None of the values below was calculated or measured; each is a machine-learned estimate of what the named method would yield. Some random noise has been added.

For reference, the ML-predicted HSE06 binding energy (positive if they attract) (between neutral defects) for a vacancy of N next to Ti on Si's site in Si2N2O (Cmc21) is 1.7 eV.
The ML-predicted r2SCAN segregation energy per dopant atom for the zinc-on-Ge substitution placed at the Zr$_2$Si (relaxed from COD 2310931)-on-Ge(001) interface (remark: an idealized interface) is -0.8 eV.
For the sulfur-on-Si substitution placed at the PdH-on-Si(111) interface (remark: an idealized interface), the segregation energy (negative when the best interface site is more stable than a site inside the semiconductor) expected from ML-predicted r2SCAN is about -1.5 eV.
ML-predicted HSE06 predicts the binding energy of the complex (positive if bound) for neutral defects for a W vacancy adjacent to Sb at the W position (VW–SbW) in 2H-WSe<sub>2</sub> (P6<sub>3</sub>/mmc) to be about 0.8 eV.
In the case of the P_Si substitutional defect sitting between the Pt$_7$Cu film and the Si(110) surface (remark: an idealized interface), the dopant segregation energy (positive if the dopant prefers the semiconductor interior to every interface site) from ML-predicted r2SCAN is about -0.8 eV.
For the oxygen vacancy next to strontium at the tin position in rutile stannic oxide (#136), ML-predicted HSE06 gives the pair binding energy (energy released on pairing) for neutral pair from neutral constituents as about 4.31 eV.
Turning to a single tungsten interstitial at the plane of contact between Mo$_3$Si and SiGe(110) (remark: an idealized interface), the ML-predicted r2SCAN best-site segregation energy (interface minus semiconductor interior) amounts to -2.5 eV.
Estimated relaxed adhesion energy (work per area to split the interface, minimized over which surface keeps the impurity) for a film of Na(110) on B-terminated TiB$_2$(0001) with oxygen at 14.0 atoms per nm² at the interface (remark: this method has passed no lab check, and failed one on pairs that react) (ML-predicted r2SCAN+rVV10): 3.5 J/m^2.
According to ML-predicted HSE06, the E_bind (positive if bound) for neutral pair from neutral constituents for interstitial Cu next to interstitial Hf in diamond cubic Si (Fd-3m) equals 0.7 eV.
Method: ML-predicted r2SCAN+rVV10; property: relaxed film-substrate work of separation; structure: the Cu(111)/YB$_6$(111) junction incorporating carbon at 12.7 atoms per nm² (remark: this method has passed no lab check, and failed one on pairs that react); value: 1.76 J/m^2.
According to ML-predicted r2SCAN, the segregation energy per dopant atom for the fluorine interstitial where Ti$_3$Cu$_4$ (relaxed from COD 1525233) meets Si(001) (remark: an idealized interface) equals -1.69 eV.
ML-predicted r2SCAN | scandium at an interstitial site at the Si(001) face beneath a layer of Re$_2$P (relaxed from COD 9009204) (remark: an idealized interface) | segregation energy (minimum dopant energy over interface sites minus its energy within the semiconductor) | about -3.1 eV
Based on ML-predicted r2SCAN+rVV10, the relaxed separation work (lower of the values for leaving the impurity on the film or on the substrate) for VC(110) coated with Ba(110), with phosphorus at a coverage of 2.33 ML at the boundary (remark: this method has passed no lab check, and failed one on pairs that react) is estimated at about 1.00 J/m^2.
In this work, the interstitial trapping energy (energy before capture minus energy after, neutral charge states throughout) for α-Ge containing an interstitial lithium atom attached to the P2V cluster at the ML-predicted HSE06 level is 1.94 eV.
Our ML-predicted HSE06 estimate of the binding energy (neutral pair from neutral constituents, positive means attraction) for C on O's site next to Se on O's site in α-Al2O3 (R-3c) is about 1.8 eV.
